Learned estimates of DFT results for known or invented materials.

ML-HSE06 + spin-orbit coupling gives the HgCdS (Hg fraction 0.1875)–In0.3125Al0.6875As0.8125Sb0.1875 heterointerface, pseudomorphic on InP(001) (remark: this method failed a lab check) a conduction band offset ΔEc (positive if lower in Hg0.1875Cd0.8125S) of 0.99 eV.
ML-HSE06 + spin-orbit coupling predicts that the InAlSb (In fraction 0.25)–GaSb heterointerface, pseudomorphic on AlSb(001) (remark: this method failed a lab check) has a conduction band offset ΔEc (positive if lower in In0.25Al0.75Sb) of -0.59 eV.
ML-HSE06 + spin-orbit coupling gives the InGaP (In fraction 0.5625)–Si heterointerface, pseudomorphic on In0.25Ga0.75As(001) (remark: this method failed a lab check) a conduction band offset ΔEc (positive if lower in In0.5625Ga0.4375P) of -0.70 eV.
ML-HSE06 + spin-orbit coupling gives the GaAsSb (Sb fraction 0.3125)–InAlAs (In fraction 0.5625) heterointerface, pseudomorphic on GaAs(001) (remark: this method failed a lab check) a conduction band offset ΔEc (positive if lower in GaAs0.6875Sb0.3125) of -0.04 eV.
ML-HSE06 + spin-orbit coupling predicts that the GaAs–AlGaN (Al fraction 0.4375) heterointerface, pseudomorphic on Mg0.25Zn0.75O(10−10) (remark: this method failed a lab check) has a conduction band offset ΔEc (positive if lower in GaAs) of 0.51 eV.
ML-HSE06 + spin-orbit coupling gives the InGaAs (In fraction 0.5)–In0.1875Al0.8125As0.25Sb0.75 heterointerface, pseudomorphic on GaSb(001) (remark: this method failed a lab check) a conduction band offset ΔEc (positive if lower in In0.5Ga0.5As) of 1.27 eV.
ML-HSE06 + spin-orbit coupling predicts that Al0.375Ga0.625As/In0.4375Al0.5625As on InP(001) (remark: this method failed a lab check) has a conduction band offset ΔEc (positive if lower in Al0.375Ga0.625As) of 0.04 eV.
ML-HSE06 + spin-orbit coupling predicts that the In0.25Al0.125Ga0.625N–AlGaN (Al fraction 0.875) heterointerface, pseudomorphic on GaN(0001) (remark: this method failed a lab check) has a conduction band offset ΔEc (positive if lower in In0.25Al0.125Ga0.625N) of 1.62 eV.
ML-HSE06 + spin-orbit coupling predicts that the In0.4375Ga0.5625As0.75P0.25–InGaAs (In fraction 0.25) heterointerface, pseudomorphic on InP(110) (remark: this method failed a lab check) has a conduction band offset ΔEc (positive if lower in In0.4375Ga0.5625As0.75P0.25) of -0.10 eV.
ML-HSE06 + spin-orbit coupling gives the InGaAs (In fraction 0.375)–ZnSTe (Te fraction 0.6875) heterointerface, pseudomorphic on GaSb(001) (remark: this method failed a lab check) a conduction band offset ΔEc (positive if lower in In0.375Ga0.625As) of 0.99 eV.
ML-HSE06 + spin-orbit coupling predicts that the InAlAs (In fraction 0.0625)–In0.0625Al0.875Ga0.0625As heterointerface, pseudomorphic on Al0.5Ga0.5Sb(001) (remark: this method failed a lab check) has a conduction band offset ΔEc (positive if lower in In0.0625Al0.9375As) of 0.02 eV.
ML-HSE06 + spin-orbit coupling gives Hg0.5625Zn0.4375Te/AlN on ZnTe(001) (remark: this method failed a lab check) a conduction band offset ΔEc (positive if lower in Hg0.5625Zn0.4375Te) of 1.15 eV.
ML-HSE06 + spin-orbit coupling predicts that In0.375Al0.625As0.625P0.375/Al0.1875Ga0.8125P on GaAs(001) (remark: this method failed a lab check) has a conduction band offset ΔEc (positive if lower in In0.375Al0.625As0.625P0.375) of -0.20 eV.
ML-HSE06 + spin-orbit coupling gives ZnTe/GaAs0.3125Sb0.6875 on MgSe(110) (remark: this method failed a lab check) a conduction band offset ΔEc (positive if lower in ZnTe) of -0.79 eV.
ML-HSE06 + spin-orbit coupling predicts that the InGaP (In fraction 0.4375)–GaAsP (P fraction 0.875) heterointerface, pseudomorphic on AlAs0.75Sb0.25(001) (remark: this method failed a lab check) has a conduction band offset ΔEc (positive if lower in In0.4375Ga0.5625P) of -0.14 eV.
ML-HSE06 + spin-orbit coupling predicts that HgO/In0.0625Ga0.9375N on Al0.5625Ga0.4375N(0001) (remark: this method failed a lab check) has a conduction band offset ΔEc (positive if lower in HgO) of 1.07 eV.